# ML estimates for materials that may not exist (not calculations)

crystal & symmetry & system & functional & remark & result \\
\hline
Ca2EuBi2 & P-3m1 & Eu migration by the vacancy mechanism, charge: 3, path: the easiest & ML-r²SCAN+rVV10 on a learned potential's paths & - & migration barrier E$_{m}$ 1.6 eV \\
crystalline V3Nb on amorphous HfO2 & - & - & ML-r2SCAN & a learned potential made the glass; this method failed a lab check & metal gate effective work function 3.8 eV \\
SnVSe2 & P63/mmc & (20-21) surface & ML-r²SCAN+rVV10 & - & γ$_{surf}$ 0.7 J m⁻² \\
Ni$_{2}$BeO$_{3}$ & Imm2 & holmium at the nickel position & ML-HSE06 & further charges may be stable; 4f levels left out & (0/+1) level relative to the valence band maximum 2.9 eV \\
AgGa$_{6}$Al$_{5}$ & C2/m & - & ML-r2SCAN & - & predicted bandgap 0.0 eV \\
In$_{44}$C$_{43}$N$_{13}$ glass (density 2.460 g/cm³) & - & - & ML-r²SCAN+rVV10 & a learned potential made the glass & formation energy per atom 0.1 eV atom⁻¹ \\
HfC on Ge(110) & - & - & ML-r²SCAN with HSE06 band edges & this method failed a lab check & Schottky barrier to the conduction band 0.5 eV \\
Ni$_{5}$Ga$_{3}$ deposited on β-Ga$_{2}$O$_{3}$(010) & - & - & ML-r²SCAN with HSE06 band edges & this method failed a lab check & Schottky barrier to the conduction band 0.9 eV \\
KF$_{3}$H$_{3}$O$_{4}$N$_{2}$·H$_{2}$O & Pnnm & - & ML-HSE06 & - & predicted bandgap 3.1 eV \\
ZrCo$_{2}$B$_{2}$ & I4/mmm & - & ML-r2SCAN & - & ΔH$_{f}$ -0.6 eV atom⁻¹ \\
Ni$_{3}$Cr$_{4}$NbO$_{12}$ & P1 & Nb$_\text{i}$ diffusion, ion charge: 2, path: the easiest & ML-HSE06 on a learned potential's paths & - & migration barrier E$_{m}$ 1.8 eV \\
Ti$_{7}$GeO$_{16}$ & Cm & - & ML-PBEsol+U & without LO-TO splitting & highest Γ-point phonon frequency 843 cm⁻¹ \\